Estimated by a model fitted to DFT

Na(110) [Im-3m] with a V3Sn(110) [Pm-3n] overlayer was studied in surrogate r²SCAN+rVV10, where its work per unit area to separate the interface into two free surfaces equals 1.22 J/m2. Within surrogate r²SCAN+rVV10, P3121 IrGe4(10-10) on Immm Ti3B4(001) is found to have a work per unit area to separate the interface into two free surfaces of 2.95 J/m2. W(100) [Pm-3n] with a BaAg5(0001) [P6/mmm] overlayer was studied in surrogate r²SCAN+rVV10, where its work per unit area to separate the interface into two free surfaces equals 2.85 J/m2. P21/c NdSe2(10-2) on Pnnm CaBr2(100) was studied in surrogate r²SCAN+rVV10, where its work per unit area to separate the interface into two free surfaces equals 0.5 J/m2. Within surrogate r²SCAN+rVV10, GaSb(111)A [F-43m] with a Bi2Te3(0001) [R-3m] overlayer is found to have a work per unit area to separate the interface into two free surfaces of 0.42 J/m2. Within surrogate r²SCAN+rVV10, K2O(111) [Fm-3m] with an Ag(111) [Fm-3m] overlayer (remark: this method failed a lab check: work of separation) is found to have a work per unit area to separate the interface into two free surfaces of 0.48 J/m2. CdSe(100) [F-43m] with a GeO2(100) [P4_2/mnm] overlayer was studied in surrogate r²SCAN+rVV10, where its work per unit area to separate the interface into two free surfaces equals 0.49 J/m2. Within surrogate r²SCAN+rVV10, Pd2Ge(11-21) [P-62m] with an YbIn(100) [Pm-3m] overlayer is found to have a work per unit area to separate the interface into two free surfaces of 2.57 J/m2. Within surrogate r²SCAN+rVV10, ZrSiSe(001) [P4/nmm] with a Cu(111) [Fm-3m] overlayer is found to have a work per unit area to separate the interface into two free surfaces of 1.04 J/m2. Within surrogate r²SCAN+rVV10, Cs2Se3(110) [Cmc2_1] with a Be(0001) [P6_3/mmc] overlayer (remark: this method failed a lab check: work of separation) is found to have a work per unit area to separate the interface into two free surfaces of 0.81 J/m2. YbPd(111) [Pm-3m] with a Ta(110) [Im-3m] overlayer was studied in surrogate r²SCAN+rVV10, where its work per unit area to separate the interface into two free surfaces equals 3.58 J/m2. Within surrogate r²SCAN+rVV10, Pm-3m MgAg(110) on R-3m Bi(01-12) is found to have a work per unit area to separate the interface into two free surfaces of 1.21 J/m2. Within surrogate r²SCAN+rVV10, P42/mnm TaO2(100) on R-3 ZnSnF6(01-12) (remark: this method failed a lab check: work of separation) is found to have a work per unit area to separate the interface into two free surfaces of 1.33 J/m2. ZnSiAs2(101) [I-42d] with a NbBO4(100) [I4_1/amd] overlayer was studied in surrogate r²SCAN+rVV10, where its work per unit area to separate the interface into two free surfaces equals 0.74 J/m2. AgMg(110) bonded to RuO2(110) was studied in surrogate r²SCAN+rVV10 (remark: this method has passed no lab check, and failed one on pairs that react), where its reversible work per unit area to separate the interface into two free surfaces equals 2.69 J/m2. NbAs(001) [I4_1md] with a FeSn(20-21) [P6/mmm] overlayer was studied in surrogate r²SCAN+rVV10, where its work per unit area to separate the interface into two free surfaces equals 3.12 J/m2. Within surrogate r²SCAN+rVV10, Co2AlSi2(11-20) [P-3m1] with a SrSn(010) [Cmcm] overlayer is found to have a work per unit area to separate the interface into two free surfaces of 1.44 J/m2. Within surrogate r²SCAN+rVV10, Au(110) [Fm-3m] with a HfN(100) [Fm-3m] overlayer is found to have a work per unit area to separate the interface into two free surfaces of 2.49 J/m2. Within surrogate r²SCAN+rVV10, Ba2BiSbO6(11-20) [R-3] with a SrAs(10-10) [P-62m] overlayer is found to have a work per unit area to separate the interface into two free surfaces of 1.57 J/m2. Within surrogate r²SCAN+rVV10, Fd-3m MgCu2(100) on I4/mcm Ir3Si(110) is found to have a work per unit area to separate the interface into two free surfaces of 3.99 J/m2. Li3Sb(100) [Fm-3m] with a Ca2Ge(100) [Pnma] overlayer was studied in surrogate r²SCAN+rVV10, where its work per unit area to separate the interface into two free surfaces equals 1.48 J/m2. I41/a CaMoO4(001) on P43212 ZnP2(001) was studied in surrogate r²SCAN+rVV10, where its work per unit area to separate the interface into two free surfaces equals 0.74 J/m2. Within surrogate r²SCAN+rVV10, NdGa2(10-11) [P6/mmm] with a Sc3InN(100) [Pm-3m] overlayer is found to have a work per unit area to separate the interface into two free surfaces of 2.07 J/m2. Within surrogate r²SCAN+rVV10, TlBiTe2(10-14) [R-3m] with a RhSi(100) [P2_13] overlayer (remark: this method failed a lab check: work of separation) is found to have a work per unit area to separate the interface into two free surfaces of 1.26 J/m2. Within surrogate r²SCAN+rVV10, P-3m1 SrMg2Sb2(0001) on Fm-3m NaBr(100) is found to have a work per unit area to separate the interface into two free surfaces of 0.43 J/m2. Within surrogate r²SCAN+rVV10, PbSe(111) [Fm-3m] with a KLaTe2(11-20) [R-3m] overlayer is found to have a work per unit area to separate the interface into two free surfaces of 0.49 J/m2. BiAlO3(11-20) [R3c] with a GaO2H(100) [Pnma] overlayer was studied in surrogate r²SCAN+rVV10, where its work per unit area to separate the interface into two free surfaces equals 1.89 J/m2. Bi(0001) bonded to LaInO3(100) was studied in surrogate r²SCAN+rVV10 (remark: this method failed a lab check: a work of adhesion's change between two substrates), where its reversible work per unit area to separate the interface into two free surfaces equals 0.5 J/m2. Fd-3m LaRu2(111) on R-3m Sr3P2O8(0001) was studied in surrogate r²SCAN+rVV10 (remark: this method failed a lab check: work of separation), where its work per unit area to separate the interface into two free surfaces equals 1.32 J/m2. Within surrogate r²SCAN+rVV10, I-42d CuAlTe2(103) on P63/mmc MoTe2(0001) is found to have a work per unit area to separate the interface into two free surfaces of 0.2 J/m2. Within surrogate r²SCAN+rVV10, ZnAl2O4(111) [Fd-3m] with a Zr3Al3C5(0001) [P6_3/mmc] overlayer (remark: this method failed a lab check: work of separation) is found to have a work per unit area to separate the interface into two free surfaces of 2.35 J/m2. MgCN2(01-12) [R-3m] with a MgAu(100) [Pm-3m] overlayer was studied in surrogate r²SCAN+rVV10 (remark: this method failed a lab check: work of separation), where its work per unit area to separate the interface into two free surfaces equals 0.92 J/m2.